Surrogate-model predictions

compound & system & method & result \\
\hline
4H-silicon carbide & diffusion of the La$_\text{C}$-V$_\text{C}$ complex, 1- charge state & estimated r²SCAN & migration barrier 4.69 eV \\
m-hafnium oxide & nearest-neighbor K$_\text{i}$–V$_\text{O}$ pair & ML-predicted HSE & binding energy (positive if they attract) (v_O(-1) + K_i(0) → v_O–K_i(-1)) 1.53 eV \\
monoclinic gallium oxide & nearest-neighbor N$_\text{i}$–La$_\text{Ga}$ pair & ML-estimated HSE & binding energy (positive if they attract) (La_Ga(0) + N_i(+1) → La_Ga–N_i(+1)) 0.14 eV \\